1. a-Ge20As37Se17S26: ML-r2SCAN+D3 (remark: a learned potential made the glass) predicted electronic band gap ignoring tail states 1.6 eV
2. amorphous 30TiO2·26MgO·23SiO2·21SrO: ML-HSE06 (remark: a learned potential made the glass) predicted band gap (tail states included) 4.7 eV
3. amorphous Si64Y36 oxynitride with 21% N: ML-r2SCAN (remark: a learned potential made the glass) predicted band gap (tail states included) 3.8 eV
4. a-Ge14As7S79: ML-HSE06 (remark: a learned potential made the glass) predicted electronic band gap ignoring tail states 3.1 eV
5. a-La0.42Si0.26Al0.26Ti0.06O1.048N0.408: ML-HSE06 (remark: a learned potential made the glass) predicted band gap (tail states included) 3.9 eV
6. amorphous Sr43S40Y17 oxide: ML-HSE06 (remark: a learned potential made the glass) predicted band gap (tail states included) 5.3 eV
7. a-Ge5Te64Se21S10: ML-r2SCAN+D3 (remark: a learned potential made the glass) predicted electronic band gap ignoring tail states 1.0 eV
8. amorphous 31.3Al2O3·50.7SiO2·17.9Y2O3: ML-r2SCAN (remark: a learned potential made the glass) predicted band gap (tail states included) 4.5 eV